A fitted model's guesses for real and hypothetical materials (not first-principles results)

ML-HSE06 hybrid DFT run on CdSi2SnSe3S in Cm finished: estimated Eg^dir = 1.71 eV